# Properties predicted by machine learning for possibly hypothetical materials (not first-principles results)

NiHf2O6 (Pbcn); ML-r2SCAN+U and HSE06; static k value: 21.2
Ag<sub>3</sub>Ga<sub>3</sub>Nb<sub>3</sub>S<sub>12</sub>Ta (P4<sub>3</sub>2<sub>1</sub>2, no. 96); ML-r2SCANh; static k value: 12.7
K3NaLa3YTe14 (P-1); ML-r²SCAN; static k value: 15.2
AgHf<sub>2</sub>O<sub>21</sub>PSn<sub>6</sub>Ti<sub>3</sub> (P4/nmm, no. 129); ML-r²SCAN; static k value: 26.0